Predictions of a model fitted to DFT for possibly hypothetical materials (not calculations):

According to ML-r²SCAN, Bi7 O18 Ru3 in Cm, no. 8 has an electron effective mass of 2.2 electron masses.

According to ML-r2SCAN with HSE06 band edges, TiPdGe on 6H-SiC(0001) (remark: this method failed a lab check) has an electron barrier of 0.8 eV.

At the ML-r²SCAN level, a (100) slab of Cu14 Pt1 Zn1 in Amm2, no. 38 shows a surface energy of 1.6 J/m².

According to ML-HSE06 + spin-orbit coupling, the junction between InₓAl₁₋ₓAs (x = 0.875) and GaAs₁₋ₓPₓ (x = 0.4375), (110) orientation, at the in-plane lattice constant of GaAs (remark: this method failed a lab check) has a hole barrier from the first layer into the second of 0.5 eV.

At the ML-r²SCAN level, HgSnF6 in R-3 shows a hole mass of 2.9 m_e.

At the ML-r²SCAN level, a (101) slab of As2 Ba1 Ca1 O7 in Pnma, no. 62 shows a surface energy of 0.6 J/m².

According to ML-r2SCAN+rVV10, Fr4 Hf1 S4 in Cmcm, no. 63 (temperature: 300) has a mean lattice thermal conductivity with one isotope of each element at 300 K by the Boltzmann equation in r2SCAN of 0.4 W/(m K).

According to ML-r2SCAN+U, Au1 Cr1 Cu1 O5 in Pbcm, no. 57 has an electron effective mass of 2.8 electron masses.

According to ML-r²SCAN, Be3N in P6322 has a bulk modulus of 170 GPa.

At the ML-r²SCAN level, Cr in the Ag matrix (T = 600 K) shows a free energy of segregation to grain boundaries of 0.0 eV.

At the ML model of a dielectric-dependent hybrid + spin-orbit coupling level, KTa0.5Nb0.5O3/SrSn0.5Ti0.5O3 on LaScO3(001) (remark: this method failed a lab check) shows a hole barrier from the first layer into the second of 0.3 eV.

According to ML-HSE06 + spin-orbit coupling, the junction between aluminum arsenide and Si₁₋ₓGeₓ (x = 0.65625), (001) orientation, at the in-plane lattice constant of Ge (remark: this method failed a lab check) has a hole barrier from the first layer into the second of -1.0 eV.